1. LaAl2P2 (P21/m): ML-r²SCAN cohesive energy 4.48 eV/atom
2. IrS₆Ti₃ (R3̄): ML-r²SCAN mean field temperature 42 K